ML-r2SCAN+rVV10 gives amorphous Ag–Te–Se (4 at.% Ag, 15 at.% Te and 81 at.% Se) (remark: a learned potential made the glass) a Young's modulus of 15.4 GPa.
ML-r2SCAN+rVV10 predicts that amorphous Ga93Zn7 oxide (remark: a learned potential made the glass) has a Young's modulus of 114 GPa.
ML-r2SCAN+rVV10 gives amorphous SiBCN (atomic ratio Si:B:C:N = 38:18:10:34, density 2.658 g/cm³) (remark: a learned potential made the glass) a Young's modulus of 221 GPa.
ML-r2SCAN predicts that amorphous Fe72Nb12Si16 (remark: a learned potential made the glass; the modulus is about 15% above a fully relaxed glass's) has a Young's modulus of 153 GPa.
ML-r2SCAN+rVV10 gives amorphous HfTiAlBaOx (Hf:Ti:Al:Ba = 45:21:18:16) (remark: a learned potential made the glass) a Young's modulus of 107 GPa.
ML-r2SCAN+rVV10 gives amorphous Al82Nb18 oxide (remark: a learned potential made the glass) a Young's modulus of 147 GPa.
ML-r2SCAN+rVV10 gives amorphous ZnGeWAlOx (Zn:Ge:W:Al = 44:24:18:14) (remark: a learned potential made the glass) a Young's modulus of 71 GPa.
ML-r2SCAN+rVV10 gives amorphous SiYCaOx (Si:Y:Ca = 49:43:8) (remark: a learned potential made the glass) a Young's modulus of 90 GPa.
ML-r2SCAN+rVV10 predicts that amorphous In–Ge–Te (35 at.% In, 42 at.% Ge and 23 at.% Te) (remark: a learned potential made the glass) has a Young's modulus of 46.0 GPa.
ML-r2SCAN+rVV10 predicts that amorphous Si-Sr-Ba-O-N (cation ratio Si:Sr:Ba = 49:27:24, N/(N+O) = 0.48) (remark: a learned potential made the glass) has a Young's modulus of 73 GPa.
ML-r2SCAN+rVV10 gives amorphous Si–As–Se (40 at.% Si, 38 at.% As and 22 at.% Se) (remark: a learned potential made the glass) a Young's modulus of 39.9 GPa.
ML-r2SCAN+rVV10 gives amorphous Si-Al-O-N (cation ratio Si:Al = 66:34, N/(N+O) = 0.47) (remark: a learned potential made the glass) a Young's modulus of 171 GPa.
ML-r2SCAN+rVV10 gives amorphous SnSiZnOx (Sn:Si:Zn = 58:26:16) (remark: a learned potential made the glass) a Young's modulus of 101 GPa.
ML-r2SCAN+rVV10 predicts that amorphous Si-Hf-B-O-N (cation ratio Si:Hf:B = 48:47:5, N/(N+O) = 0.51) (remark: a learned potential made the glass) has a Young's modulus of 148 GPa.
ML-r2SCAN+rVV10 predicts that amorphous titanium hafnium zirconium oxide (Hf/(Ti+Hf+Zr) = 0.2, Zr/(Ti+Hf+Zr) = 0.08) (remark: a learned potential made the glass) has a Young's modulus of 131 GPa.
ML-r2SCAN+rVV10 gives amorphous La–As–Se (36 at.% La, 25 at.% As and 39 at.% Se) (remark: a learned potential made the glass) a Young's modulus of 44.9 GPa.
ML-r2SCAN+rVV10 gives amorphous Fe59Hf29La12 oxynitride with 13% N (remark: a learned potential made the glass) a Young's modulus of 110 GPa.
ML-r2SCAN+rVV10 predicts that amorphous Bi36S9Se55 (remark: a learned potential made the glass) has a Young's modulus of 22.8 GPa.
ML-r2SCAN+rVV10 predicts that amorphous SiBZnAlOx (Si:B:Zn:Al = 52:30:10:8) (remark: a learned potential made the glass) has a Young's modulus of 51.1 GPa.
ML-r2SCAN+rVV10 predicts that amorphous Ag–Si–Te (19 at.% Ag, 13 at.% Si and 68 at.% Te) (remark: a learned potential made the glass) has a Young's modulus of 28.7 GPa.
ML-r2SCAN+rVV10 predicts that amorphous germanium boron titanium oxide (B/(Ge+B+Ti) = 0.12, Ti/(Ge+B+Ti) = 0.1) (remark: a learned potential made the glass) has a Young's modulus of 42.4 GPa.
ML-r2SCAN+rVV10 predicts that amorphous Ta–Sb–Te–Se (36 at.% Ta, 5 at.% Sb, 21 at.% Te and 38 at.% Se) (remark: a learned potential made the glass) has a Young's modulus of 46.0 GPa.
ML-r2SCAN+rVV10 predicts that amorphous SiBPOx (Si:B:P = 59:27:14) (remark: a learned potential made the glass) has a Young's modulus of 50.0 GPa.
ML-r2SCAN predicts that Ir–Zr–W glass (51 at.% Ir, 36 at.% Zr and 13 at.% W) (remark: a learned potential made the glass; the modulus is about 15% above a fully relaxed glass's) has a Young's modulus of 138 GPa.
ML-r2SCAN+rVV10 gives amorphous Ta62Mg33Si5 oxide (remark: a learned potential made the glass) a Young's modulus of 102 GPa.
ML-r2SCAN+rVV10 predicts that amorphous Ti-Zr-O-N (cation ratio Ti:Zr = 77:23, N/(N+O) = 0.43) (remark: a learned potential made the glass) has a Young's modulus of 157 GPa.
ML-r2SCAN+rVV10 gives amorphous As31Ag15Si27Te27 (remark: a learned potential made the glass) a Young's modulus of 41.0 GPa.
ML-r2SCAN+rVV10 gives amorphous In74Zn18Ge8 oxide (remark: a learned potential made the glass) a Young's modulus of 104 GPa.
ML-r2SCAN+rVV10 predicts that amorphous aluminum niobium titanium oxide (Nb/(Al+Nb+Ti) = 0.09, Ti/(Al+Nb+Ti) = 0.05) (remark: a learned potential made the glass) has a Young's modulus of 155 GPa.
ML-r2SCAN+rVV10 predicts that amorphous Ge–As–Te–S (37 at.% Ge, 13 at.% As, 13 at.% Te and 37 at.% S) (remark: a learned potential made the glass) has a Young's modulus of 27.1 GPa.
ML-r2SCAN+rVV10 predicts that amorphous TaTeBiSiOx (Ta:Te:Bi:Si = 68:16:11:5) (remark: a learned potential made the glass) has a Young's modulus of 76 GPa.
ML-r2SCAN+rVV10 gives amorphous PbHfTiOx (Pb:Hf:Ti = 48:39:13) (remark: a learned potential made the glass) a Young's modulus of 60 GPa.